Output of a DFT surrogate for known or invented materials.

formula  space group  theory  room-temperature resistivity [μΩ-cm]
Ni4Sn3  C2/c  ML-DFT (PBEsol)  15.2
Ga3 In6 Na1  No. 29  ML-DFT (r2SCAN)  44.7
Cu1 N1 Zr2  No. 63  ML-DFT (r2SCAN)  55
Np1 Se1  No. 225  ML-DFT (PBEsol)  18.2
O2 Se4 Y7 Zn1  No. 63  ML-DFT (r2SCAN)  91
Al14 Ca1 Sn2 Sr3  No. 115  ML-PBEsol + spin-orbit coupling  22.6
Ga12 Mg1 Y4  No. 229  ML-DFT (r2SCAN)  27.9
YTe2S  Cmcm  ML-DFT (r2SCAN)  16.8
Hf2 In1 La2 Zn2  No. 63  ML-DFT (r2SCAN)  126
Al3 La1 Ru1  No. 194  ML-DFT (r2SCAN)  56
Ni1 Sn4 Ti1  No. 123  ML-DFT (r2SCAN)  33.5
Sc2RuIn  Fm-3m  ML-DFT (PBEsol)  19.9
Hf1 Ru1 V1  No. 74  ML-DFT (r2SCAN)  27.7
Cu1 Sn1 Ti1  No. 62  ML-DFT (r2SCAN)  66
HoFe2Si2  I4/mmm  ML-DFT (PBEsol)  17.9
Ni2 Sn3 Zr5  No. 63  ML-DFT (PBEsol)  97
HoHg3  P63/mmc  ML-DFT (r2SCAN)  26.4
ordered YTe0.8S0.2  No. 166  ML-DFT (PBEsol)  65
Ge4 K2 Mg3 Mn3 Sn4  No. 123  ML-DFT (PBEsol)  64
Co2 In3 Rh6 Y13  No. 36  ML-DFT (PBEsol)  126
Lu3Cu6Si15Mo8  I4/mmm  ML-DFT (r2SCAN)  53
Al8 N3 Zr12  No. 155  ML-DFT (r2SCAN)  162
Ge1 La3 N2 Ni5  No. 25  ML-DFT (PBEsol)  62
Mn1 O4 Pt3  No. 10  ML-DFT (r2SCAN)  10.0